Estimated by a model fitted to DFT

Calculations on V(110) on top of TiAl(101) with ML-predicted r2SCAN+rVV10 yield an ideal work of separation (W_sep) of 4.48 J m-2.
With ML-predicted r2SCAN+rVV10, we obtain for SrF2(111) (fluorite type) covered by Ba(110) (remark: this method failed a lab check: a work of adhesion's change between two substrates) a separation work of 0.37 J m-2.
With ML-predicted r2SCAN+rVV10, we obtain for Nb(100) on top of HfB12(100) an ideal work of separation (W_sep) of 5.33 J m-2.
Calculations on Mo2N(101) on top of Co2MnGa(100) with ML-predicted r2SCAN+rVV10 yield an ideal work of separation (W_sep) of 5.12 J m-2.